A fitted model's guesses (not simulated directly):

| Compound | Space group | Theory | Bulk modulus B [GPa] |
|---|---|---|---|
| Ce2NiFeO6 | C2/m | ML-r²SCAN+U | 173 |
| Rh3SrZn4 | I4/mmm | ML-r2SCAN | 101 |
| MnRuIrAl | F-43m | ML-r2SCAN | 232 |
| In5NiPt6 | Immm | ML-r2SCAN | 163 |
| V5SbP3 | P-43m | ML-r2SCAN | 132 |
| In2Sn | P-6m2 | ML-r2SCAN | 42 |
| InWO4Cl | P-1 | ML-r2SCAN | 37 |
| BaTiAuTe3 | P-1 | ML-r²SCAN+rVV10 | 38 |
| Dy6Sc23 | Fm-3m | ML-r2SCAN | 51 |
| MgGaBPd2 | P-3m1 | ML-r2SCAN | 121 |
| Hf4Ir7Si6 | Im-3m | ML-r2SCAN | 237 |
| BaCa4Fe3Si10 | Cmme | ML-r2SCAN | 73 |
| Cr2Ni3Si | P6_3/mmc | ML-r2SCAN | 181 |
| AgNiSi2 | Cmcm | ML-r2SCAN | 134 |
| Ca4InGe3 | Pmm2 | ML-r2SCAN | 46 |
| Na3Ce3CrRh3S3O16 | P2_1/m | ML-r²SCAN+U | 92 |